# Values estimated by a neural network for materials that may not exist

O_i in WO3 (tungstic oxide) [P2_1/m] was studied in ML-DFT-HSE06 (remark: further charges may be stable), where its transition level above valence band (+1/0) equals 1.7 eV.

Within ML-DFT-r2SCAN, amorphous SiO2/HfO2 with an oxide layer of 75% Ca and 25% Sc (remark: a learned potential made the glass; this method failed a lab check; the HfO2 is largely crystalline) is found to have a threshold shift of -0.69 V.

Mg0.375Zn0.625O/Al0.25Ga0.75N on Al0.5625Ga0.4375N(10−10) was studied in ML-HSE06+SOC (remark: this method failed a lab check), where its electron barrier from the first layer into the second equals 0.2 eV.

the K0.5Na0.5TaO3/lead zirconate heterojunction on a (001) LaLuO3 substrate was studied in an ML model of a dielectric-dependent hybrid+SOC (remark: this method failed a lab check), where its electron barrier from the first layer into the second equals 0.5 eV.

Within ML-r2SCAN+rVV10, AsCdCsSe3 [P2_1/c] is found to have a bulk modulus of 18 GPa.

Within ML-r2SCAN+rVV10, the (01-11) face of AlSn2Y3 [P-3m1] is found to have a work function of 3.6 eV.

Within ML-DFT-r2SCAN, Ca2NPSr [P4/mmm] is found to have an electron effective mass of 0.3 electron masses.

Within ML-DFT-r2SCAN, the (001) face of AgCu2Sc8 [P2/m] is found to have a surface energy of 1.4 J/m².

Within ML-DFT-r2SCAN, the (100) face of NaO8Se2Y [I-4] is found to have a surface energy of 0.5 J/m².

Within ML-DFT-r2SCAN, amorphous Zr0.62Sr0.38O1.62 (remark: a learned potential made the glass) is found to have a static dielectric constant of 18.

the InAsP (P fraction 0.6875)/In0.8125Al0.1875As0.9375P0.0625 heterojunction on a (001) InP substrate was studied in ML-HSE06+SOC (remark: this method failed a lab check), where its hole barrier from the first layer into the second equals -0.2 eV.

Within ML-r2SCAN+rVV10, C15 PrMg2 (100) covered by tetragonal Ba2ZrO4 (001) (remark: this method failed a lab check) is found to have a work of separation of 1.1 J/m².